Predictions of a model fitted to DFT for real and hypothetical materials.

Formula; Symmetry; Theory; Predicted bandgap [eV]
LaY7Ga2N10; No. 55; ML-HSE06; 1.2
Mn2NiGeO4; C2/m; ML-HSE06; 1.6
NaMg3GaS5; No. 149; ML-HSE06; 2.9
CaGa2Ge2; P-3m1; ML-HSE06; 0.0
Tl2P3S5I5; No. 36; ML-HSE06+D3; 2.7
Fr2NiCl5; P4/mmm; ML-HSE06; 1.7
KVO2(TeO4)·3H2O; No. 4; ML-HSE06; 4.5
Cs2Se2O5; No. 8; ML-HSE06; 4.9
Sr3GaO2; No. 12; ML-HSE06; 0.0
HfTa2O7; No. 33; ML-GW (G₀W₀@r2SCAN); 5.0
AgCuCdGeS4; No. 33; ML-HSE06; 1.7
AuAlTe2; P42/m; ML-HSE06; 2.5
BaHfFe5Te6; Pmma; ML-HSE06; 0.3
CsK2LiGe3Si; No. 19; ML-HSE06; 1.9
La2ZrP2Te2; No. 139; ML-HSE06; 0.0
C17H15NO4; P-1; ML-G0W0 with spin-orbit coupling; 4.5